Compound; Space group; Functional; Estimated onset above band gap [eV]
Na2Cr6Ge9S10; No. 148; ML-r²SCAN shifted to the HSE06 gap; 0.241
Zn3La7O13F; No. 161; ML-r²SCAN shifted to the HSE06 gap; 0.270
CsZnF3; R3c; ML-r²SCAN shifted to the HSE06 gap; 0.925
K3CeF7; Cm; ML-r²SCAN shifted to the HSE06 gap; 0.087
SnCuO3; No. 11; ML-r²SCAN+U shifted to the HSE06 gap; 0.240
Na4Ba3Si2N6; No. 12; ML-r²SCAN shifted to the HSE06 gap; 0.471
BaUGe2O8; No. 63; ML-r²SCAN shifted to the HSE06 gap; 0.308
CsLiInBr3; No. 11; ML-r²SCAN+rVV10 shifted to the HSE06 gap; 0.119